ML estimates for materials that may not exist (not calculations):

Calculations on a Pd(111) contact on BeSiN2(010) with ML-r2SCAN+rVV10 with HSE06 band edges (remark: this method failed a lab check) yield an n-type SBH of 3.96 eV. With an ML model of a dielectric-dependent hybrid with spin–orbit coupling, we obtain for the interface of β-Al0.75Ga1.25O3 with β-In0.25Ga1.75O3, pseudomorphic on β-AlIn0.5Ga0.5O3(001) (remark: this method failed a lab check) an Ev(β-Al0.75Ga1.25O3) - Ev(β-In0.25Ga1.75O3) of 0.00 eV. With ML-r2SCAN+U, we obtain for the manganese molybdenum oxide MnMoO4 (P2/c) (remark: without LO-TO splitting) a highest optical phonon frequency at Γ of 845 1/cm. Calculations on the H_i defect in yttrium fluoride YF3 (P63/m) with ML-r2SCAN with HSE06 band edges (remark: further charges may be stable) yield a (+/0) donor level above the valence band of 6.74 eV. Calculations on Ca2MnGeNO2 (R-3m) with ML-DFT-r2SCAN yield a ρ(300 K) of 65 uOhm cm. Calculations on BaCe2Zr3P3O15 (P21/c) with ML-DFT-HSE06 yield an electronic part of the relative permittivity (εel) of 4.07. With ML-DFT-r2SCAN, we obtain for the (100) surface of Gd2ZrO5 (Cmcm) (from the bulk band edges) an E_vac − E_VBM of 5.48 eV. With ML-DFT-HSE06, we obtain for a-S12Sb16Te72 (remark: a learned potential made the glass) an estimated E_gap (excl. tail states) of 1.19 eV. Calculations on NaCa2HoO6 (P21/c) with ML-DFT-r2SCAN yield a formation energy per atom of -2.52 eV/atom. With ML-r2SCAN+rVV10 with HSE06 band edges, we obtain for CaSe(100) deposited on rhombohedral MoS2(0001) an Ev(CaSe) - Ev(MoS2) of 0.48 eV. Calculations on the nickel palladium germanide Ni7PdGe8 (P-1) with ML-DFT-r2SCAN yield an estimated band-gap energy of 0.00 eV. With ML-r2SCAN+rVV10 with HSE06 band edges, we obtain for the ZrC(100)/1L SnO junction (remark: this method failed a lab check) an n-type SBH of 1.81 eV. With ML-DFT-r2SCAN, we obtain for Zn2Si3O8 (P4332) an ε(0) of 8.3. Calculations on amorphous Sb82Al10Mg8 oxide with ML-DFT-r2SCAN (remark: a learned potential made the glass) yield an estimated bandgap energy with band tails included of 2.46 eV. Calculations on YPd3(110) on top of α-W(100) with ML-r2SCAN+rVV10 (remark: this method failed a lab check) yield a work of interfacial separation of 4.45 J m⁻². With ML-DFT-HSE06, we obtain for K6H2Cl3F (P1) an estimated band-gap energy of 5.24 eV.